| crystal | space group | theory | C66 [GPa] |
|---|---|---|---|
| PdIr₇N₁₆ | #1 | ML-r²SCAN | 177.7 |
| Ti₂CO | #141 | ML-r²SCAN | 167.7 |
| TaCu2OsS2 | P21/m | ML-r²SCAN+rVV10 | 49.3 |
| HfVS | #71 | ML-r²SCAN | 108.6 |
| YHf₄C₆ | #63 | ML-r²SCAN | 143.2 |
| ScZnHf | Pnma | ML-r²SCAN | 57.4 |
| GaPt₂Bi | #122 | ML-r²SCAN+rVV10 | 41.9 |
| Zn₂LaAlTe₅ | #14 | ML-r²SCAN+U | 20.0 |
| HfMgZrSiSb | #42 | ML-r²SCAN | 77.9 |
| Sr5TlGa2 | I4/mcm | ML-r²SCAN | 19.3 |
| Se2As | C2/m | ML-r²SCAN+rVV10 | 17.7 |
| Ti₂Au₂C | #89 | ML-r²SCAN | 63.9 |
| KZrBi | #139 | ML-r²SCAN+rVV10 | 24.5 |
| Ba3Pd2Sb7 | P-1 | ML-r²SCAN+rVV10 | 21.9 |
| Ba₂MnInRh₄ | #44 | ML-r²SCAN | 26.1 |
| Ac2LaV2AsO12 | P4/n | ML-r²SCAN | 46.1 |
| NbMn₂RuC | #63 | ML-r²SCAN | 108.3 |
| Ag2Sc2TiO6 | C2/m | ML-r²SCAN | 67.2 |
| Ba₂YAu₃In₄ | #115 | ML-r²SCAN | 19.2 |
| Ba₂Co₄MgGa₃ | #115 | ML-r²SCAN | 25.7 |
| DyCuAl₃ | #107 | ML-r²SCAN | 64.2 |
| Sc₂Pd₃Al₂ | #63 | ML-r²SCAN | 38.9 |
| Co₂IrZn | #123 | ML-r²SCAN | 116.4 |
| ZrTaCN | #129 | ML-r²SCAN | 218.0 |
| Ta₂Ir₉Sb | #123 | ML-r²SCAN | 202.5 |
| ordered Ba₀.₁₂₅Sr₀.₃₇₅Ca₀.₅ | #31 | ML-r²SCAN | 7.5 |
| CeCrN₂ | #38 | ML-r²SCAN | 108.8 |
| Mg6Zr3Sn2O16 | P-1 | ML-r²SCAN | 79.0 |
| Cr5PtRu6 | Immm | ML-r²SCAN | 145.8 |
| AsPO₄ | #11 | ML-r²SCAN+U | 20.3 |
| YZr₂Pd₂ | #139 | ML-r²SCAN | 44.0 |
| Ti₅Ag | #65 | ML-r²SCAN | 61.5 |